Values estimated by a neural network for possibly hypothetical materials.

We ran ML-r²SCAN on Al₂LaPdZn (P4/nmm, tetragonal) and found that its stiffness coefficient c66 is 28 GPa. When Al₈Cu₆Mn₂Nb₆Zr₉ (Pmm2, orthorhombic) is calculated with ML-r²SCAN, the stiffness coefficient c66 is 78 GPa. When Au₃Ca₂Ni (Cm, monoclinic) is calculated with ML-r²SCAN, the stiffness coefficient c66 is 28 GPa. We ran ML-r²SCAN on La2Co3RuP4 (P-4m2) and found that its stiffness coefficient c66 is 95 GPa. We ran ML-r²SCAN on Mg₅S₆Te₄Y₅ (P2/m, monoclinic) and found that its stiffness coefficient c66 is 40 GPa. We ran ML-r²SCAN on Ba₃Ca₃O₁₂W₂ (C2/m, monoclinic) and found that its stiffness coefficient c66 is 53 GPa. When ordered CdTe₀.₅S₀.₅ (P4̄m2, tetragonal) is calculated with ML-r2SCAN+rVV10 and r2SCAN, the stiffness coefficient c66 is 9 GPa. We ran ML-r2SCAN+U on HgSi6O11 (Cc) and found that its stiffness coefficient c66 is 35 GPa. We ran ML-r2SCAN+rVV10 on La₄RhTi (C222, orthorhombic) and found that its stiffness coefficient c66 is 14 GPa. We ran ML-r²SCAN on PtScY (P1̄, triclinic) and found that its stiffness coefficient c66 is 34 GPa. When AuBaPdSb₂ (P4/nmm, tetragonal) is calculated with ML-r2SCAN+rVV10, the stiffness coefficient c66 is 27 GPa. When HfPt₅Zn (P4/mmm, tetragonal) is calculated with ML-r²SCAN, the stiffness coefficient c66 is 113 GPa. When FeIn₂Sc₃ (Fmmm, orthorhombic) is calculated with ML-r²SCAN, the stiffness coefficient c66 is 42 GPa. We ran ML-r2SCAN+U on F₆GeMnSc (Cc, monoclinic) and found that its stiffness coefficient c66 is 12 GPa. When Si₆Ti (Cmcm, orthorhombic) is calculated with ML-r²SCAN, the stiffness coefficient c66 is 68 GPa. When Ba4S3Se (Cmmm) is calculated with ML-r2SCAN+rVV10, the stiffness coefficient c66 is 20 GPa.